Values estimated by a neural network for possibly hypothetical materials (not calculations).

Formula	Theory	Remark	Result
film of Si$_3$Ge(112) (P$\bar{4}$m2) [diamond structure (110)] on CuGaS$_2$(101) (I$\bar{4}$2d)	ML-r2SCAN+rVV10 with HSE06 band edges	-	valence offset (film less substrate) 0.87 eV
amorphous Nb0.8Ca0.2O1.6N0.4 on GaN	ML-r2SCAN with hybrid band edges	a learned potential made the glass; this method failed a lab check	electron barrier 0.59 eV